Machine-learning estimates, not calculations

[estimated r2SCAN+rVV10] Im3̄m Fe(110)/P4₂/mnm IrO₂(110): work of interfacial separation = 3.39 J/m^2
[estimated r2SCAN+rVV10] Fd3̄m HfMo₂(110)/Fm3̄m CaF₂(110) (remark: this method failed a lab check: work of separation): work of interfacial separation = 1.25 J/m^2